README: all listed values are machine-learned estimates of what the stated method would give and should not be cited as calculations or measurements. Some random noise has been added.

Note on the Co interstitial adjacent to a single Se atom replacing C in 4H-SiC: pair stabilization energy (energy saved by combining two neutral defects into a neutral complex) with ML-estimated HSE06 is about 0.38 eV.
We consider Ni3Ge on Si(110) with one W atom in an interstitial position at the interface (remark: an idealized interface), for which the ML-estimated r2SCAN bulk-to-interface transfer energy (dopant energy at the best interface site minus that in the semiconductor) is -2.67 eV.
Our ML-estimated r2SCAN+rVV10 estimate of the relaxed film-substrate work of separation for the Cr(110)/TaN-ended ε-TaN-type TaN(11-21) interface with P at 11.4 atoms per nm² (remark: this method has passed no lab check, and failed one on pairs that react) is 2.0 J/m2.
We report the ML-estimated r2SCAN interface segregation energy for the WSi2/Ge(001) heterointerface hosting Fe at an interstitial site (remark: an idealized interface) as -3.9 eV.
For the first-neighbour pair formed by an added F atom on top of the layer and P substituting for Se in monolayer MoSe2, the pair dissociation energy (energy needed to split the neutral pair into isolated neutral defects) expected from ML-estimated HSE06 is 2.8 eV.
ML-estimated HSE06 puts the binding energy (neutral pair relative to its separate neutral parts, positive if bound) for an added Hf atom on top of the layer directly beside the Ge-on-W substitution in monolayer WSe2 at about 2.9 eV.
